Surrogate-model predictions for known or invented materials (not simulated directly):

Compound	Method	Remark	Hole barrier from the first layer into the second [eV]
GaSb0.8125P0.1875–Ga0.8125Al0.1875Sb heterointerface, strained to InP0.5625Sb0.4375 (001)	ML-HSE06 + spin-orbit coupling	this method failed a lab check	0.1
In0.75Ga0.25As0.8125Sb0.1875/Al0.0625Ga0.9375Sb on ZnS0.3125Te0.6875(110)	ML-HSE06 + spin-orbit coupling	this method failed a lab check	-0.5
Ga0.9375Al0.0625As–Al0.125In0.875P heterointerface, strained to GaAs (001)	ML-HSE06 + spin-orbit coupling	this method failed a lab check	0.4
GaP–Al0.5625In0.4375As heterointerface, strained to GaAs (001)	ML-HSE06 + spin-orbit coupling	this method failed a lab check	-0.1
In0.375Al0.4375Ga0.1875P/In0.125Al0.875As0.625Sb0.375 on GaAs(001)	ML-HSE06 + spin-orbit coupling	this method failed a lab check	-1.0
Al0.8125In0.1875Sb–Al0.375Ga0.625As0.5625Sb0.4375 heterointerface, strained to GaAs (001)	ML-HSE06 + spin-orbit coupling	this method failed a lab check	0.4
InP0.6875As0.3125–GaSb0.5625P0.4375 heterointerface, strained to InP (001)	ML-HSE06 + spin-orbit coupling	this method failed a lab check	-0.6
In0.1875Al0.0625Ga0.75Sb–Cd0.8125Hg0.1875S heterointerface, strained to InAs (001)	ML-HSE06 + spin-orbit coupling	this method failed a lab check	1.6
ZnTe0.4375Se0.5625–AlSb0.3125As0.6875 heterointerface, strained to AlP (001)	ML-HSE06 + spin-orbit coupling	this method failed a lab check	-0.4
Zn0.4375Mg0.5625Te/CdS0.3125Te0.6875 on InSb(001)	ML-HSE06 + spin-orbit coupling	this method failed a lab check	-0.2
Al0.25In0.75As–In0.6875Ga0.3125As0.4375Sb0.5625 heterointerface, strained to In0.75Al0.25As (110)	ML-HSE06 + spin-orbit coupling	this method failed a lab check	-0.8
Ga0.875Al0.125As–In0.125Al0.3125Ga0.5625As0.75P0.25 heterointerface, strained to InP (001)	ML-HSE06 + spin-orbit coupling	this method failed a lab check	0.2
Al0.75In0.25N–Mg0.25Cd0.125Zn0.625O heterointerface, strained to In0.125Ga0.875N (0001)	ML-HSE06 + spin-orbit coupling	this method failed a lab check	-0.1
Al0.5In0.5As–Ga0.0625In0.9375P heterointerface, strained to In0.125Al0.875Sb (001)	ML-HSE06 + spin-orbit coupling	this method failed a lab check	0.1
In0.125Al0.5Ga0.375As–Al0.25Ga0.75P0.5Sb0.5 heterointerface, strained to GaP0.5625Sb0.4375 (001)	ML-HSE06 + spin-orbit coupling	this method failed a lab check	-0.5
CdS–Al0.5In0.5As heterointerface, strained to GaAs (110)	ML-HSE06 + spin-orbit coupling	this method failed a lab check	-1.3
In0.5Ga0.5P/InP on InP(001)	ML-HSE06 + spin-orbit coupling	this method failed a lab check	0.2
In0.4375Ga0.5625As/In0.8125Al0.1875P on In0.875Al0.125As(001)	ML-HSE06 + spin-orbit coupling	this method failed a lab check	0.5
InP–Ga0.6875Al0.3125As0.625P0.375 heterointerface, strained to InAs (110)	ML-HSE06 + spin-orbit coupling	this method failed a lab check	-0.4
Cd0.625Zn0.375Se–Ga0.1875In0.8125As heterointerface, strained to InP (001)	ML-HSE06 + spin-orbit coupling	this method failed a lab check	-0.9
Al0.1875In0.8125P–Cd0.625Mg0.375S0.6875Se0.3125 heterointerface, strained to InP (001)	ML-HSE06 + spin-orbit coupling	this method failed a lab check	0.9
In0.3125Al0.6875As0.6875Sb0.3125–AlP heterointerface, strained to AlAs0.75Sb0.25 (001)	ML-HSE06 + spin-orbit coupling	this method failed a lab check	0.9
Zn0.625Mg0.375Se0.3125Te0.6875–Zn0.125Mg0.875S0.0625Te0.9375 heterointerface, strained to CdTe (001)	ML-HSE06 + spin-orbit coupling	this method failed a lab check	0.4
Ga0.125In0.875As–AlP0.6875As0.3125 heterointerface, strained to GaAs (110)	ML-HSE06 + spin-orbit coupling	this method failed a lab check	1.1